Machine-learning estimates for materials that may not exist (not calculations)

Fm-3m ScS(100) on P21/c HfO2(11-1) | ML-r2SCAN+rVV10 (remark: this method failed a lab check) | interfacial work of separation: 1.05 J m-2
BaRhO3 (space group P6322) | ML-r2SCAN | formation energy from the elements: -1.81 eV/atom
Ni3Nb2Ge (space group P6_3/mmc, #194) | ML-r2SCAN | formation energy from the elements: -0.36 eV/atom
Co7NiTi16 (space group Fm-3m) | ML-r2SCAN, quasi-harmonic to first order | r2SCAN-calculated average linear thermal expansivity at T = 300 K: 8.2 10⁻⁶/K
Be2Si3Ag4S10 (space group I-42m, #121) | ML-HSE06 | predicted E_gap: 3.16 eV
Ru8Ta3TiGe3Si (space group Pm-3m, #221) | ML-r2SCAN, from the Fermi surface | average plasma frequency ωp: 3.04 eV
ordered Hg0.5Zn0.5Se (space group Pna2_1, #33), carbon substituting for selenium, in the growth that favours it most | ML-r2SCAN+rVV10 with HSE06 band edges (remark: further charges may be stable) | defect formation enthalpy with the Fermi energy at midgap: 4.59 eV
ordered Zr0.75Hf0.25Si (space group Pm, #6) | ML-HSE06 | predicted E_gap: 0.00 eV
In0.625Ga0.375As0.9375Sb0.0625/In0.1875Al0.8125As0.5Sb0.5 on InP(001) | ML-HSE06 + spin-orbit coupling (remark: this method failed a lab check) | conduction band lineup (In0.1875Al0.8125As0.5Sb0.5 measured from In0.625Ga0.375As0.9375Sb0.0625): 1.04 eV
bilayer SnNI | ML-r2SCAN+rVV10 (remark: this method failed a lab check) | work of adhesion: 0.234 J m-2
largely disordered BeAl on amorphous ZrO2 with 2 O/nm² between them | ML-r2SCAN (remark: a learned potential made the glass) | unrelaxed W_sep: 3.32 J m-2
Pu2Li2O7 (space group C2/m, #12) | ML-r2SCAN | mh*: 3.3 m_e
melt-quenched amorphous GeAsSe (atomic ratio Ge:As:Se = 17:58:25) | ML-r2SCAN+D3 (remark: a learned potential made the glass) | formation energy per atom (ΔEf): 0.02 eV/atom
CaGaTlO4 (space group Pnma, #62) | ML-r2SCAN | predicted E_gap: 1.63 eV
Y2Pd2O7 (space group Fd-3m), at 300 K | ML-r2SCAN | lattice thermal conductivity κ_pure of isotopically pure material: 15.5 W/m-K
Cu3Au(111) on SrF2(110) (fluorite structure) | ML-r2SCAN+rVV10 with HSE06 band edges | n-type barrier height: 4.25 eV
ordered Tl2Te1.5S1.5 (space group P-62c, #190) | ML-r2SCAN | εs: 45.5
Be2BO3I (space group R-3c, #167) | ML-r2SCAN | formation energy from the elements: -2.38 eV/atom
platinum disulfide (PtS2) (space group P-3m1, #164), nitrogen substituting for sulfur, in the growth that favours it most | ML-r2SCAN+rVV10 with HSE06 band edges (remark: further charges may be stable) | defect formation enthalpy with the Fermi energy at midgap: 3.81 eV
Sc9K2CsTe12 (space group P-3m1, #164) | ML-r2SCAN+rVV10 | unscreened plasma frequency: 2.33 eV
β-AlGaO3/β-Al0.25In0.25Ga1.5O3 on β-AlGaO3(001) | an ML model of a dielectric-dependent hybrid + spin-orbit coupling (remark: this method failed a lab check) | conduction band lineup (β-Al0.25In0.25Ga1.5O3 measured from β-AlGaO3): -1.04 eV
SnIrRhMg (space group F-43m, #216), neutral rhodium monovacancy, Rh-rich | ML-r2SCAN | defect formation energy: 0.36 eV
amorphous Hf71La29 oxynitride with 28% N | ML-r2SCAN+rVV10 (remark: a learned potential made the glass) | E: 124 GPa
orthorhombic antiperovskite Sr3SiO, neutral oxygen monovacancy, O-rich | ML-r2SCAN+rVV10 | defect formation energy: 7.14 eV
ordered MgTe0.25S0.75 (space group Pmm2, #25), magnesium monovacancy | ML-HSE06 (remark: further charges may be stable) | ε(1-/0) − Ev: 1.01 eV
CSb3(001) (space group Pmma, #51) | ML-RPBE | adsorption energy of atomic nitrogen at the GGA-RPBE level: 1.63 eV
crystalline NbTa/ZrO2 gate stack | ML-r2SCAN (remark: a learned potential made the glass; this method failed a lab check) | EWF: 3.63 eV
AlSrAs (space group Pnma, #62) | ML-r2SCAN | unscreened plasma frequency: 0.90 eV
Ar(110)/trigonal La2O3(0001) stack | ML-r2SCAN+rVV10 with HSE06 band edges | valence band lineup (Ar measured from La2O3): -4.90 eV
GaP(100)/IrF3(10-11) stack, lattice match 2 | ML-r2SCAN+rVV10 with HSE06 band edges | valence band lineup (GaP measured from IrF3): 0.65 eV
HgW6O12 (space group P1) | ML-r2SCAN | Tr(κL)/3 of the isotopically pure material at 300 K (BTE, r2SCAN functional): 7.1 W/m-K
Rb5CoSe4 (space group Cmc21) | ML-r2SCAN+rVV10 | mh*: 10.5 m_e